# Machine-learning estimates for known or invented materials

According to ML-r2SCAN meta-GGA, monoclinic HfFe40Zn7 in Cm has a formation enthalpy of 0.04 eV atom⁻¹. At the ML-r2SCAN meta-GGA level, rhombohedral Li5Tl2 in R-3m shows an estimated bandgap energy of 0.00 eV.